ML-r2SCAN+rVV10 gives amorphous 56SiO<sub>2</sub>·35ZnO·9HfO<sub>2</sub> (remark: a learned potential made the glass) a material density of 3.84 g/cc.
ML-r2SCAN+rVV10 gives amorphous 37.1Al<sub>2</sub>O<sub>3</sub>·24.2Ta<sub>2</sub>O<sub>5</sub>·38.7HfO<sub>2</sub> (remark: a learned potential made the glass) a material density of 6.59 g/cc.
ML-r2SCAN+rVV10 gives amorphous Ti<sub>12</sub>Te<sub>10</sub>Se<sub>78</sub> (remark: a learned potential made the glass) a material density of 4.44 g/cc.
ML-r2SCAN+rVV10 gives amorphous Ge<sub>7</sub>Si<sub>35</sub>Te<sub>58</sub> (remark: a learned potential made the glass) a material density of 4.34 g/cc.
ML-r2SCAN+rVV10 gives amorphous Hf<sub>0.69</sub>Al<sub>0.31</sub>O<sub>1.556</sub>N<sub>0.192</sub> (remark: a learned potential made the glass) a material density of 8.08 g/cc.
ML-r2SCAN+rVV10 predicts that amorphous Hf<sub>0.63</sub>Sc<sub>0.33</sub>Zr<sub>0.04</sub>O<sub>1.289</sub>N<sub>0.364</sub> (remark: a learned potential made the glass) has a material density of 7.87 g/cc.
ML-r2SCAN+rVV10 gives amorphous 66.7HfO<sub>2</sub>·24TiO<sub>2</sub>·9.3La<sub>2</sub>O<sub>3</sub> (remark: a learned potential made the glass) a material density of 7.75 g/cc.
ML-r2SCAN+rVV10 gives amorphous Lu<sub>0.52</sub>Y<sub>0.27</sub>Si<sub>0.21</sub>O<sub>1.354</sub>N<sub>0.167</sub> (remark: a learned potential made the glass) a material density of 6.91 g/cc.
ML-r2SCAN+rVV10 gives amorphous Ge50Cr13S37 (remark: a learned potential made the glass) a material density of 4.06 g/cc.
ML-r2SCAN predicts that amorphous Ga<sub>43</sub>Co<sub>22</sub>Ni<sub>5</sub>B<sub>30</sub> (remark: a learned potential made the glass) has a material density of 6.92 g/cc.
ML-r2SCAN+rVV10 predicts that amorphous Ti71Cu29 oxide (remark: a learned potential made the glass) has a material density of 4.35 g/cc.
ML-r2SCAN+rVV10 predicts that amorphous 54.8In<sub>2</sub>O<sub>3</sub>·38.7SnO<sub>2</sub>·6.5Ga<sub>2</sub>O<sub>3</sub> (remark: a learned potential made the glass) has a material density of 6.72 g/cc.
ML-r2SCAN+rVV10 predicts that amorphous Zr<sub>0.92</sub>Mg<sub>0.08</sub>O<sub>0.862</sub>N<sub>0.705</sub> (remark: a learned potential made the glass) has a material density of 5.44 g/cc.
ML-r2SCAN+rVV10 predicts that amorphous 52.1TiO<sub>2</sub>·21.2Y<sub>2</sub>O<sub>3</sub>·26.7SiO<sub>2</sub> (remark: a learned potential made the glass) has a material density of 4.11 g/cc.
ML-r2SCAN+rVV10 predicts that amorphous Si<sub>0.53</sub>La<sub>0.27</sub>Ba<sub>0.2</sub>O<sub>0.29</sub>N<sub>0.917</sub> (remark: a learned potential made the glass) has a material density of 4.73 g/cc.
ML-r2SCAN+rVV10 gives amorphous Al<sub>21</sub>Se<sub>79</sub> (remark: a learned potential made the glass) a material density of 4.01 g/cc.
ML-r2SCAN+rVV10 gives amorphous Ta47Pt43Lu10 oxide (remark: a learned potential made the glass) a material density of 7.96 g/cc.
ML-r2SCAN+rVV10 predicts that amorphous 80.9SiO<sub>2</sub>·9.2La<sub>2</sub>O<sub>3</sub>·6.4Ta<sub>2</sub>O<sub>5</sub>·3.5ZrO<sub>2</sub> (remark: a learned potential made the glass) has a material density of 3.68 g/cc.
ML-r2SCAN+rVV10 predicts that amorphous Ta<sub>11</sub>Ge<sub>24</sub>Se<sub>65</sub> (remark: a learned potential made the glass) has a material density of 4.90 g/cc.
ML-r2SCAN gives amorphous Ti<sub>78</sub>Zr<sub>14</sub>Y<sub>8</sub> (remark: a learned potential made the glass) a material density of 4.92 g/cc.
ML-r2SCAN+rVV10 predicts that amorphous 95.3SiO<sub>2</sub>·4.7Li<sub>2</sub>O (remark: a learned potential made the glass) has a material density of 2.24 g/cc.
ML-r2SCAN+rVV10 gives amorphous Hf62Ge22Si16 oxide (remark: a learned potential made the glass) a material density of 7.04 g/cc.
ML-r2SCAN+rVV10 gives amorphous Sb7Ge16Se77 (remark: a learned potential made the glass) a material density of 4.35 g/cc.
ML-r2SCAN+rVV10 gives amorphous Sn<sub>8</sub>S<sub>92</sub> (remark: a learned potential made the glass) a material density of 2.39 g/cc.